Crystal; Symmetry; Method; Remark; Result
Sr2ScPaO6; C2/c; ML-r2SCAN meta-GGA; -; ΔEf -3.65 eV/atom
monolayer MoSSe (Se side down) on Rh(110); -; ML-r2SCAN+rVV10 with HSE06 band edges; this method failed a lab check; electron barrier height 1.00 eV
CaAu5 deposited on ZnTe(001); -; ML-r2SCAN with HSE06 band edges; this method failed a lab check; electron barrier height 0.85 eV
AsHg2K3O6; C2/m; ML-r2SCAN meta-GGA; -; average electron effective mass 0.42 m_0
tetragonal PbTiO3(100)/tetragonal Ba2ZnN2(001) stack; -; ML-r2SCAN+rVV10; this method failed a lab check; ideal work of separation 2.64 J/m2
Sb3SmV; Pbcm; ML-r2SCAN, quasi-harmonic to first order; -; r2SCAN-calculated average linear thermal expansivity at T = 300 K 13.4 ppm/K
non-crystalline SiAsTe (atomic ratio Si:As:Te = 23:27:50); -; ML-HSE06 hybrid DFT; a learned potential made the glass; estimated band gap (tail states excluded) 1.62 eV
CuZn(110) on CdF2(110) (fluorite structure); -; ML-r2SCAN+rVV10; this method failed a lab check; ideal work of separation 1.06 J/m2
O4PtSn; Cmmm; ML-PBE0; -; estimated band gap 2.58 eV
AuIrMgO6; P312; ML-HSE06 hybrid DFT; -; estimated band gap 0.47 eV
Cu3SbTe3; R-3; ML-r2SCAN+rVV10; -; effective mass of holes 0.42 m_0
AuCaGaTe3; P21; ML-r2SCAN+rVV10; without LO-TO splitting; highest Γ-point phonon frequency 227 cm⁻¹